About these data: all values are estimated by a machine-learned model of the named method and are neither calculated nor measured. Some random noise has been added.

The estimated r²SCAN prediction for the separation energy per unit area (after relaxation, impurity kept on the side that minimizes the energy) of CuZn(110) on baddeleyite-structured HfO₂(111) with 12.3 atoms/nm² of C where the two meet (remark: not checked against measurements) is 0.1 J m-2.
For a single C atom replacing Ge at the buried interface of VSi₂-covered Ge(110) (remark: an idealized interface), the interface segregation energy (lowest-energy interface site minus semiconductor bulk site) at the estimated r²SCAN level of theory is about -1.12 eV.
The work of separation after relaxation obtained with estimated r2SCAN+rVV10 for a film of Cu(001) on MoSi₂(001) with 3.9 atoms of B per square nanometre at the interface (remark: this method has passed no lab check, and failed one on pairs that react) is about 3.5 J m-2.
In the case of a film of W(110) on ZnO(101̄0) with 5.0 Zr atoms per square nanometre at the interface (remark: not checked against measurements), the work of separation after relaxation from estimated r²SCAN is 2.9 J m-2.
The estimated HSE06 data give the capture energy (drop in energy on adding one neutral interstitial to the neutral cluster) for diamond-cubic Ge (Fd-3m) containing the Al_i defect attached to the Se4V cluster as about 2.36 eV.
Turning to the Nb_i defect at the plane of contact between NiSi₂ and Si(110) (remark: an idealized interface), the estimated r²SCAN best-site segregation energy (interface minus semiconductor interior) amounts to about -2.3 eV.
The estimated HSE06 number for the association energy for neutral defects (positive means attraction) of a bismuth-for-sulfur substitution paired with a gold-for-molybdenum substitution (Bi_S–Au_Mo) in 2H-MoS2 (P6_3/mmc) is 1.0 eV.
Within estimated r2SCAN+rVV10, the interfacial work of separation (both surfaces relaxed, impurity retained by the one that binds it more strongly) for Bi(0001) on Sc₂O₃(110) with 1/2 ML of C trapped beneath the film (remark: this method failed a lab check: a work of adhesion's change between two substrates) comes to about 0.3 J m-2.
Estimated HSE06 | a complex of substitutional Sb and the Co interstitial (Sb$_{Ge}$–Co$_{i}$) in α-germanium | binding energy (positive if they attract) (between neutral defects) | 0.8 eV
Property: energy of segregation (dopant at the optimal interface site minus dopant in the semiconductor); system: an extra Sc atom between lattice sites located at the SiGe(100)/Sr₅Si₃ boundary (remark: an idealized interface); estimated r²SCAN value: -1.57 eV.
The estimated HSE06 binding energy of the complex (positive means attraction) for neutral defects for a complex of a La substitutional on Zn and a B interstitial defect (La_Zn–Bᵢ) in ZnTe (zinc telluride) (F4̄3m) is about 1.3 eV.
Density functional theory with estimated r²SCAN puts the energy of segregation (dopant at the optimal interface site minus dopant in the semiconductor) for the Na_i defect at the plane of contact between Ti and Ge(110) (remark: an idealized interface) at about -0.97 eV.
For reference, the estimated HSE06 E<sub>b</sub> for neutral pair from neutral constituents (isolated defects minus complex) for a titanium vacancy neighboring a germanium-on-titanium substitution (V<sub>Ti</sub>–Ge<sub>Ti</sub>) in rutile TiO<sub>2</sub> (P4<sub>2</sub>/mnm, tetragonal) is 0.2 eV.
The estimated r²SCAN data give the bulk-to-interface transfer energy (dopant energy at the best interface site minus that in the semiconductor) for a single Na interstitial at the buried interface of EuSi₂-covered Ge(110) (remark: an idealized interface) as -2.1 eV.
In estimated HSE06, the binding energy (positive if they attract) (between neutral defects) associated with Sb on Ge's site next to interstitial Ti in alpha-quartz GeO2 (P3121) is 1.1 eV.
